Properties predicted by machine learning for materials that may not exist:

LiUO$_{3}$ (Pnma, #62) by ML-r²SCAN+U => elastic constant (C12) 49 GPa
Ta$_{2}$CuGe$_{4}$ (Amm2, #38) by ML-r2SCAN => elastic constant (C12) 110 GPa
VTe3 (Cmcm) by ML-r²SCAN+rVV10 => elastic constant (C12) 14 GPa
Ca$_{5}$Au$_{4}$In (P4/mmm, #123) by ML-r2SCAN => elastic constant (C12) 39 GPa